Rough figures, taken from calculations and perturbed at random

theta-Al2O3, complex formed by a Mg-on-Al substitution and a Mg-on-Al substitution | approximate HSE06 hybrid DFT | complex binding energy for Mg(Al)[-] + Mg(Al)[-] → (Mg(Al)-Mg(Al))[2-] (positive means attraction): -0.69 eV